Estimates, from a fitted model

# ML-estimated band gap [electronvolts]; ML-estimated Debye temperature [K]; ML-estimated melting temperature T_m [K]
P0.94Ni0.06 (Cmce), 0.63 421 840
CsAlS2, 4.7 187 1300
NaIO2 (Imm2), 2.6 215 740
K3Ga3Sn7Se20, 2.0 171 930
Bi7O5Br11, 2.5 144 700
Cs0.25Na0.75RhO2, 1.6 405 1500
Rb2Zn3S4, 3.8 250 1300
Pt2S3Sr, 1.5 191 1500
CsSrPO4, 7.2 315 1600
Ag3P0.79Sb0.21S3, 2.3 145 840
SrClI, 5.9 182 980
Zn2PO3 (Cmc21), 4.3 382 1400
Co0.08B1.92O3, 3.9 656 990
P2W2O11, 3.5 406 1300
B2K3Nb2.8O12Ta0.2, 3.7 456 1500
KTe2Ga, 1.6 164 1000
CsZn4Ga5Te12, 1.7 184 1100
Cs1.96K0.04MoS4, 2.4 143 970
Sb0.15Bi0.85CoO3, 1.9 326 1400
NaLa3SiS7, 3.0 295 1600
Pr3TeO7, 3.8 409 2100
Cs2Nb4S4O19, 3.6 309 1100
Er2CdO4, 4.0 339 2100
SrCoSO (Cmcm), 1.3 305 1700
Ba5Ge2N10Zn6, 2.1 347 1500
Rb3P, 0.9 142 870
Sb1.88As0.12S3, 1.7 211 780
Fe0.98Eu0.02Br2, 4.0 166 890
BaLi1.9Cu0.1GeS4, 3.1 303 1300
Li2MgCl4, 8.1 335 800
Cd0.8Fe0.08Ga2.02Ag0.1O4, 3.4 439 1700
Cd7HgS8, 2.0 205 1500